Machine-learning estimates, not calculations

α-quartz silica [P3221, No. 154], As substitutional on Si adjacent to an Y substitutional on Si (AsSi–YSi)
functional: ML-predicted hybrid DFT (HSE06)
binding energy for E_F at midgap (> 0 is attractive): 1.57 eV

monoclinic hafnia, Be substitutional on Hf adjacent to a Br substitutional on O (BeHf–BrO)
functional: ML-predicted hybrid DFT (HSE06)
binding energy for Be_{Hf}^2- + Br_{O}^+ ⇌ (Be_{Hf}-Br_{O})^- (> 0 is attractive): 2.36 eV